Estimates, from a fitted model

ML-estimated bulk modulus K [gigapascals]
ScS2 (space group P4_2/mnm): 76
Fe14Se19: 31.6
Fe0.73Ti1.27O3: 159
TeAs2 (space group P4/nmm): 44.7
Tm2SnSe4 (space group R-3m): 54
LaGaSe3: 57
Zn0.84Mn0.16Se (space group F-43m): 62
BiCo3O6: 145
Mg0.99Mn0.01O2H2: 40.8
SmNi2Ga2: 101
Gd3As (space group P42/n): 53
Na0.84Ge0.16: 14.8
CeSn (space group Fm-3m): 58
Rb6Na5P3RuO15: 45.3
Ti2AlC0.33N0.67 (space group P6_3/mmc): 163
K3MnCrO8: 32.9
TeSn2: 37.4
SrIn4O7: 150
Rb2BaNi(PO4)2: 54
Na(FeAs3)4: 114
Fe2TeO10: 21.2
Lu6CoS2: 77
Ba0.85Sr0.15In3B0.32: 41.5
Ag0.95Cu0.05Br (space group Fm-3m): 38.2